Neural-network predictions.

compound, symmetry, case, theory, remark, result
amorphous Ge0.09As0.14Te0.12S0.65, -, -, ML-HSE06, a learned potential made the glass, estimated E_gap (excl. tail states) 2.41 eV
YAg3As2, "C2/m, no. 12", "neutral V_Y, Y-rich conditions", ML-r²SCAN, -, E_f 4.09 eV
ThPdIn5, "P4/mmm, no. 123", -, ML-r²SCAN, -, electron-phonon resistivity at 300 K 17.7 uOhm cm
MnCoP2, "Pmc21, no. 26", -, ML-r²SCAN, -, estimated bandgap energy 0.00 eV